| compound | space group | theory | result |
|---|---|---|---|
| ZrTi4Ir | P-3 | ML-DFT-r2SCAN | unscreened plasma frequency 2.48 eV |
| Sc3Ta7Fe7As7P | Pnma | ML-r2SCAN+rVV10, from the Fermi surface | average plasma frequency 1.51 eV |
| Y6Ti3Bi11 | P21212 | ML-r2SCAN+rVV10 | unscreened plasma frequency 2.52 eV |
| ZrCo2P2 | I4/mmm | ML-DFT-r2SCAN | unscreened plasma frequency 4.06 eV |
| Yb5Sn3 | R3m | ML-DFT-r2SCAN | unscreened plasma frequency 1.09 eV |
| Zr2Mg | I4/mmm | ML-DFT-r2SCAN | unscreened plasma frequency 3.60 eV |
| BaTa3O8 | Cm | ML-DFT-r2SCAN | unscreened plasma frequency 1.69 eV |
| CaMg2Ga6 | Immm | ML-DFT-r2SCAN | unscreened plasma frequency 4.30 eV |
| La4Zn3In6Ag | Cmmm | ML-DFT-r2SCAN | unscreened plasma frequency 2.84 eV |
| Pt2Ag5Au4 | Pbcm | ML-DFT-r2SCAN | unscreened plasma frequency 5.76 eV |
| Ho3Mn2NiTe6S | I-42m | ML-r2SCAN+rVV10 | unscreened plasma frequency 1.55 eV |
| Sr2MnO3Br | P4/nmm | ML-r2SCAN+U | unscreened plasma frequency 1.07 eV |
| SbTeSe3 | P-1 | ML-DFT-r2SCAN | unscreened plasma frequency 2.24 eV |
| Sc2ZnN | Pbcm | ML-r2SCAN, from the Fermi surface | average plasma frequency 2.71 eV |
| Sc4HfAg5 | P4/mmm | ML-DFT-r2SCAN | unscreened plasma frequency 4.47 eV |
| Hf6Al5Mo60Pt9 | Fmm2 | ML-DFT-r2SCAN | unscreened plasma frequency 2.88 eV |
| Sc2PtLa3 | R-3m | ML-DFT-r2SCAN | unscreened plasma frequency 2.83 eV |
| RhW2MnB4 | Pmm2 | ML-DFT-r2SCAN | unscreened plasma frequency 3.71 eV |
| GeNi5Ru2 | C2 | ML-DFT-r2SCAN | unscreened plasma frequency 3.10 eV |
| YMg3Pt2 | P-3 | ML-DFT-r2SCAN | unscreened plasma frequency 3.86 eV |
| ZrCr3 | R-3m | ML-DFT-r2SCAN | unscreened plasma frequency 1.77 eV |
| Ca6Zn11Ga7Cu2 | P1 | ML-DFT-r2SCAN | unscreened plasma frequency 3.85 eV |
| Y6Mn2Cr4Ru6N13 | Pmmm | ML-DFT-r2SCAN | unscreened plasma frequency 2.81 eV |
| Ba2CuZn7 | P-4m2 | ML-DFT-r2SCAN | unscreened plasma frequency 4.40 eV |
| ThRh4B4 | P42/nmc | ML-DFT-r2SCAN | unscreened plasma frequency 3.78 eV |
| Y3In2Zn2 | C2/m | ML-DFT-r2SCAN | unscreened plasma frequency 3.11 eV |
| Y2PtCu3Tl4 | P-4m2 | ML-DFT-r2SCAN | unscreened plasma frequency 4.68 eV |
| Ti6Nb5CrBi2Ir2 | I-4m2 | ML-DFT-r2SCAN | unscreened plasma frequency 2.57 eV |
| Sr4AgIn3 | I4/mmm | ML-DFT-r2SCAN | unscreened plasma frequency 4.28 eV |
| ZrSc8Fe4Sb2P2 | Imm2 | ML-DFT-r2SCAN | unscreened plasma frequency 1.68 eV |
| Zr6Ge2B | P-62m | ML-DFT-r2SCAN | unscreened plasma frequency 2.99 eV |
| Ba2RhPtSn4 | Amm2 | ML-DFT-r2SCAN | unscreened plasma frequency 3.90 eV |